CdTi(NO4)2 [C2/m, #12] / ML-r²SCAN / formation energy per atom: -1.33 eV/atom
Pd5InSe2 [I4/mmm, #139] / ML-r²SCAN (remark: without LO-TO splitting) / top zone-centre optical mode: 228 cm-1